Formula	Symmetry	System	Theory	Remark	(0/-) thermodynamic transition level above the valence band edge [eV]
monoclinic Na2ZnCdTe3S	Cm, monoclinic	point defect V_Na	ML-HSE06	further charges may be stable	0.14
orthorhombic Li5ScS4	Pbca, orthorhombic	point defect Br_S	ML-r²SCAN with HSE06 band edges	further charges may be stable	3.95
tetragonal ordered Mg0.5Cd0.5S	P-4m2, tetragonal	point defect Cd_S	ML-r²SCAN+rVV10 with HSE06 band edges	further charges may be stable	3.20
Si3N4	P31c	Al on Si's site	ML-HSE06	further charges may be stable	0.66
orthorhombic Ge2SnSiAs4	Pmn2_1, orthorhombic	point defect Ni_Sn	ML-HSE06	further charges may be stable	0.19
orthorhombic KBi2CuS4	Cmc2_1, orthorhombic	point defect Ni_Bi	ML-r²SCAN with HSE06 band edges	further charges may be stable	0.42
monoclinic NaTaS6	Cc, monoclinic	point defect Ta_S	ML-r²SCAN with HSE06 band edges	further charges may be stable	1.68
Cu2ZnSnS4	I-4	Sb on Sn's site	ML-HSE06	further charges may be stable	1.17